Approximate values from a learned model for real and hypothetical materials:

Cu(111)/rutile-type MgF2(110) / ML-r²SCAN+rVV10 (remark: this method failed a lab check) / work of separation (WoS): 0.55 J m⁻²